Machine-learning estimates for real and hypothetical materials.

compound & symmetry & method & E$_{surf}$ [J/m²] \\
\hline
Bi$_2$MgBa$_2$(130) surface & Cmc2$_1$ & ML-r²SCAN & 0.48 \\
SnMgBaSiP$_4$(210) surface & Pc & ML-r²SCAN & 0.63 \\
Ni$_9$Fe$_2$Mn(110) surface & P4/mmm & ML-r²SCAN & 2.60 \\
Al$_3$PtHf$_2$(10$\bar{1}$2) surface & P6$_3$/mmc & ML-r²SCAN & 2.03 \\